Neural-network predictions (not first-principles results):

When CdO₄Rb₂Sn (I4̄) is calculated with ML-r2SCAN, the CBM effective mass is 0.38 m_0.
We ran ML-r2SCAN+rVV10 on K2AgCaBr5 (Cmc21) and found that its CBM effective mass is 0.42 m_0.
When BaCa₂Cs₃H₉ (P3̄m1) is calculated with ML-r2SCAN, the CBM effective mass is 0.64 m_0.
We ran ML-r2SCAN on calcium pyroniobate (Cmc2₁) and found that its CBM effective mass is 1.43 m_0.
We ran ML-r2SCAN+rVV10 on As₂CaSe₆Sr₂ (P3̄m1) and found that its CBM effective mass is 0.30 m_0.
When Ag₄Lu₄Se₃Sr₄Te₉ (C2/m) is calculated with ML-r2SCAN, the CBM effective mass is 0.52 m_0.
When CaThWN4 (P6522) is calculated with ML-r2SCAN, the CBM effective mass is 1.22 m_0.
When BrFK₂ (R3m) is calculated with ML-r2SCAN+rVV10, the CBM effective mass is 0.46 m_0.
We ran ML-r2SCAN on NaLa7Ta2H2Se2O15 (P-1) and found that its CBM effective mass is 2.8 m_0.
When Pu₂Rb₉Se₁₈Th₄Tl₃ (C2/m) is calculated with ML-r2SCAN+rVV10, the CBM effective mass is 18.6 m_0.
When Ag₂Fr₂Te₄Zr (C222) is calculated with ML-r2SCAN+rVV10, the CBM effective mass is 0.69 m_0.
We ran ML-r2SCAN on GaSe₄V (I4₁/a) and found that its CBM effective mass is 1.45 m_0.